Machine-learning estimates, not calculations

I-43d Y2C3(100) on P-6m2 MoC(10-10) by estimated r2SCAN+rVV10 -> work of separation per unit area 3.01 J m-2
P63/mmc Mo2GaC(10-12) on P42/mnm GeO2(110) by estimated r2SCAN+rVV10 (remark: this method failed a lab check: work of separation) -> work of separation per unit area 1.61 J m-2
Pm-3m VIr3(111) on Pm-3m LuPd(110) by estimated r2SCAN+rVV10 -> work of separation per unit area 4.08 J m-2
film of cubic SrZrO3(110) on tetragonal Bi2O2Se(103) by estimated r2SCAN+rVV10 -> work of separation per unit area 1.43 J m-2
AgMg(110) bonded to LiF(001) by estimated r2SCAN+rVV10 (remark: this method failed a lab check: a work of adhesion's change between two substrates) -> interface separation energy 0.48 J m-2
film of trigonal Sc2C(0001) on cubic V3Ge(111) by estimated r2SCAN+rVV10 -> work of separation per unit area 3.01 J m-2
film of L10 MnPt(001) on MoSi2-type TaNi2(001) by estimated r2SCAN+rVV10 -> work of separation per unit area 4.34 J m-2
film of orthorhombic Pd2B(101) on cubic Cu3NbSe4(110) by estimated r2SCAN+rVV10 (remark: this method failed a lab check: work of separation) -> work of separation per unit area 1.24 J m-2